{"formula": "In8PdSr2", "sg": "P4/mmm, #123", "xc": "ML-r2SCAN", "elastic constant (C12) [GPa]": 27}
{"formula": "Sn4Cu2Sr3", "sg": "C2/m, #12", "xc": "ML-r2SCAN", "elastic constant (C12) [GPa]": 30}